Estimates, from a fitted model

# ML-estimated average volume per atom [Å³ per atom]; ML-estimated Vickers hardness H_V [GPa]; ML-estimated thermal conductivity [W/(m K)]; ML-estimated Debye temperature [K]; ML-estimated ΔH_f [eV/atom]
Cd15Cs2S19: 25.4, 1.27, 2.08, 209, -0.81
AsPbTi: 20.6, 3.62, 8.1, 221, -0.52
CoF10NaSc2: 13.57, 3.49, 2.22, 413, -3.50
KP2S2: 25.5, 1.14, 1.56, 212, -0.67
AlAuBaF2O3: 14.35, 4.57, 2.50, 301, -2.58
SrN2H12CCl2O11: 10.71, 0.51, 1.09, 293, -0.89
Ge2OPb2: 23.0, 1.92, 8.7, 160, -0.41
Rb2TiOF6: 16.69, 2.10, 0.86, 222, -3.06